Within ML-DFT-LDA, a neutral calcium vacancy (VCa) in Ca₂Pd₂Si [No. 43] (Ca-rich conditions) is found to have an E_form of 2.19 eV.